Machine-learning estimates, not calculations

diamond-cubic Ge (space group Fd-3m), S on Ge's site next to interstitial Ni by ML-predicted HSE06 -> defect-pair binding energy for S_Ge(0) + Ni_i(0) → S_Ge–Ni_i(0) 0.46 eV
Al2O3, Ba(Al) diffusing via V(Al) carrying total charge -4, corundum by estimated r2SCAN -> migration enthalpy 2.75 eV
α-quartz SiO2 (space group P3221), interstitial K atom immediately neighbouring Ba substituting for Si by surrogate HSE06 (remark: shallow levels aren't counted) -> charge transition level (+1/0) below the conduction band minimum 5.87 eV
w-AlN, 1NN complex of the Sc_Al substitutional defect with Br at a site normally held by N by ML-predicted HSE06 (remark: shallow levels aren't counted) -> energy of the +2/+1 transition above the valence band top 4.2 eV
wurtzite GaN, nearest-neighbor pair of substitutional strontium on the gallium sublattice and phosphorus in place of one nitrogen atom by ML-predicted HSE06 (remark: shallow levels aren't counted) -> E(+1/0) − E_VBM 0.79 eV
rutile SnO2, complex of a single Ca atom replacing Sn and Be at a site normally held by Sn at nearest-neighbour separation by ML-estimated HSE06 -> binding energy of the pair in charge state -3 0.06 eV
3C-SiC, Be on C's site next to interstitial Ni by ML-predicted HSE06 -> binding energy (positive if they attract) (between neutral defects) 2.48 eV
diamond, nearest-neighbor pair of a V_C vacancy and substitutional boron on the carbon sublattice by ML-HSE06 (remark: shallow levels aren't counted) -> transition level for +1/0 relative to the VBM 0.94 eV
rock-salt MgO, Na on Mg's site next to Sn on Mg's site by ML-HSE06 -> defect-pair binding energy for Na_Mg(-1) + Sn_Mg(0) → Na_Mg–Sn_Mg(-1) 0.1 eV
monoclinic ZrO2, complex of Mo at a site normally held by Zr and a single O vacancy at nearest-neighbour separation by ML-predicted HSE06 (remark: shallow levels aren't counted) -> transition level above valence band (+1/0) 3.77 eV
baddeleyite-type HfO2, La on Hf's site next to interstitial N by ML-predicted HSE06 -> energy lowering upon pairing, La_Hf(-1) + N_i(-1) → La_Hf–N_i(-2) 0.16 eV
c-Si, interstitial F atom paired with a single Si interstitial at nearest-neighbour distance by ML-HSE06 -> Fermi-level-dependent binding energy at the valence band's top 0.66 eV
beta-Si3N4, Ge on Si's site next to Sn on Si's site by ML-HSE06 (remark: shallow levels aren't counted) -> transition level above valence band (0/-2) 4.2 eV
zinc-blende InP (space group F-43m), single Cd atom replacing In and one F atom in place of a host P atom on neighbouring sites by ML-predicted HSE06 -> binding energy (positive if they attract) (Cd_In(-1) + F_P(0) → Cd_In–F_P(-1)) 0.46 eV
bixbyite In2O3, nearest-neighbour configuration of the Mn interstitial and the V_In defect by ML-HSE06 -> binding energy (positive if they attract) (v_In(0) + Mn_i(+2) → v_In–Mn_i(+2)) 3.64 eV
Ga2O3 (space group C2/m), Al atom at an interstitial site, q = +1, β-phase by ML-estimated r2SCAN -> diffusion barrier 1.26 eV
HfZrO4 (space group Pc), nearest-neighbour configuration of the P-on-Zr substitution and the Co_i defect, an ordered alloy by estimated HSE06 -> complex binding energy for total charge +5 0.56 eV
cubic BN, first-neighbour pair formed by the N interstitial and a vacancy on the B sublattice by surrogate HSE06 (remark: shallow levels aren't counted) -> +1/0 charge-state transition energy above the VBM 1.94 eV